Surrogate-model predictions for real and hypothetical materials (not first-principles results):

Calculations on a-(In2O3)0.338(ZnO)0.561(Ga2O3)0.101 with ML-r²SCAN+rVV10 (remark: a learned potential made the glass) yield a ρ of 6.2 g cm⁻³. Calculations on a-(ZnO)0.81(ZrO2)0.12(SiO2)0.07 with ML-r²SCAN+rVV10 (remark: a learned potential made the glass) yield a ρ of 5.3 g cm⁻³.